Surrogate-model predictions

compound  method  work of separation [J/m²]
Im-3m Mo(110) on P42/mnm CrO2(101)  surrogate r2SCAN+rVV10  3.68